At the ML-DFT (r2SCAN) level, a neutral Sc vacancy in ScNi2 [Fd-3m] (Sc-rich) shows a ΔEf without atomic relaxation of 2.93 eV.
According to ML-DFT (r2SCAN), a neutral vacant O site (Va_O) in Ca4Ba3O7 [Immm] (O-rich) has a ΔEf without atomic relaxation of 6.8 eV.
At the ML-DFT (r2SCAN) level, a neutral vacant O site (Va_O) in AlZnON [Pmc21] (O-rich) shows a ΔEf without atomic relaxation of 6.1 eV.
According to ML-DFT (r2SCAN), a neutral vacant Sn site (Va_Sn) in Ga4Co4Sn3 [I-43m] (Sn-rich) has a ΔEf without atomic relaxation of 2.27 eV.
According to ML-DFT (r2SCAN), a neutral vacant Mn site (Va_Mn) in Mn2Sm [Cmcm] (Mn-rich) has a ΔEf without atomic relaxation of 1.22 eV.
At the ML-r2SCAN+rVV10 level, a neutral vacant Ba site (Va_Ba) in Bi2MgBa [I4/mmm] (Ba-rich) shows a ΔEf without atomic relaxation of 4.14 eV.
At the ML-DFT (r2SCAN) level, a neutral vacant Ca site (Va_Ca) in IrNiCa [Pnma] (Ca-rich) shows a ΔEf without atomic relaxation of 3.19 eV.
According to ML-DFT (r2SCAN), a neutral vacant Os site (Va_Os) in OsW2Ta3 [Cmmm] (Os-rich) has a ΔEf without atomic relaxation of 3.66 eV.
According to ML-r2SCAN+rVV10, a neutral vacant Cr site (Va_Cr) in HfCrCuS4 [Imma] (Cr-rich) has a ΔEf without atomic relaxation of 5.6 eV.
At the ML-DFT (r2SCAN) level, a neutral vacant Sn site (Va_Sn) in SnIr3Zr4 [R-3m] (Sn-rich) shows a ΔEf without atomic relaxation of 1.39 eV.
At the ML-DFT (r2SCAN) level, a neutral Pt vacancy in HfPt9Al2 [P4/mmm] (Pt-rich) shows a ΔEf without atomic relaxation of 1.81 eV.
According to ML-DFT (r2SCAN), a neutral vacant Y site (Va_Y) in GaYSeS2O4 [R-3] (Y-rich) has a ΔEf without atomic relaxation of 13.6 eV.
At the ML-DFT (r2SCAN) level, a neutral Sb vacancy in GdSb2O4Cl [P4/mmm] (Sb-rich) shows a ΔEf without atomic relaxation of 7.2 eV.
At the ML-DFT (r2SCAN) level, a neutral vacant Y site (Va_Y) in InIrY4 [F-43m] (Y-rich) shows a ΔEf without atomic relaxation of 2.50 eV.
According to ML-DFT (r2SCAN), a neutral vacant Mn site (Va_Mn) in GaMnRu2 [Fm-3m] (Mn-rich) has a ΔEf without atomic relaxation of 3.60 eV.
According to ML-DFT (r2SCAN), a neutral Al vacancy in YAuAl3 [I-4m2] (Al-rich) has a ΔEf without atomic relaxation of 1.58 eV.
According to ML-DFT (r2SCAN), a neutral vacant Ti site (Va_Ti) in Ti4InSe3 [P63/mmc] (Ti-rich) has a ΔEf without atomic relaxation of 1.35 eV.
At the ML-DFT (r2SCAN) level, a neutral vacant In site (Va_In) in C2In [P63/mmc] (In-rich) shows a ΔEf without atomic relaxation of 1.95 eV.
According to ML-DFT (r2SCAN), a neutral vacant N site (Va_N) in InMo2N [P63/mmc] (N-rich) has a ΔEf without atomic relaxation of 1.84 eV.
At the ML-DFT (r2SCAN) level, a neutral vacant Ir site (Va_Ir) in RbIr [P6/mmm] (Ir-rich) shows a ΔEf without atomic relaxation of 1.56 eV.
At the ML-r2SCAN+rVV10 level, a neutral vacant Ga site (Va_Ga) in InGa2Sb3 [I-4m2] (Ga-rich) shows a ΔEf without atomic relaxation of 2.71 eV.
According to ML-DFT (r2SCAN), a neutral vacant Si site (Va_Si) in Pt3Mn2Si2 [Pbam] (Si-rich) has a ΔEf without atomic relaxation of 1.78 eV.
According to ML-DFT (r2SCAN), a neutral vacant Ga site (Va_Ga) in ordered In0.5Ga1.5O3 [Pna21] (Ga-rich) has a ΔEf without atomic relaxation of 10.7 eV.
According to ML-DFT (r2SCAN), a neutral vacant Ta site (Va_Ta) in Ta3HgO8 [P21/c] (Ta-rich) has a ΔEf without atomic relaxation of 20.4 eV.